compound	symmetry	functional	remark	highest-frequency Γ mode without LO–TO splitting [cm⁻¹]
Pb3O5Te	Cmc21, no. 36	ML-r2SCAN	without LO-TO splitting	708
Hg(AsF6)Cl	C2	ML-r2SCAN	without LO-TO splitting	728
lithium lead titanium oxide (Li2PbTiO4)	Pmn21, no. 31	ML-r2SCAN	without LO-TO splitting	789
Cs2MnF6 (cesium hexafluoromanganate(IV))	P-3m1, no. 164	ML-r2SCAN+U	without LO-TO splitting	622
SnMn2BaGeTe4	R3m, no. 160	ML-r2SCAN+rVV10	without LO-TO splitting	196
Cu2VSiSe4	I-42m	ML-r2SCAN	without LO-TO splitting	408
Ag2SiSe3	Cmc21, no. 36	ML-r2SCAN+rVV10	without LO-TO splitting	459
Zr2Y2LiKSe8	P-1, no. 2	ML-r2SCAN+rVV10	without LO-TO splitting	276
Ra4MnSn3O12	Im-3m	ML-r2SCAN+U	without LO-TO splitting	692
Sr2BaSe2SBr3	Cmce, no. 64	ML-r2SCAN	without LO-TO splitting	377
lithium manganese arsenide (LiMnAs)	P4/nmm, no. 129	ML-r2SCAN	without LO-TO splitting	339
LiGa3Sn3Te3P2Se2	Cc	ML-r2SCAN	without LO-TO splitting	384
Ge4SnSe6	Cc, no. 9	ML-r2SCAN+rVV10	without LO-TO splitting	252
strontium scandium vanadium oxide (Sr4ScV3O12)	Cmmm, no. 65	ML-r2SCAN+U	without LO-TO splitting	832
Ca10As6O24S	C2/c, no. 15	ML-r2SCAN	without LO-TO splitting	896
La2InRhF12	Pmma	ML-r2SCAN	without LO-TO splitting	610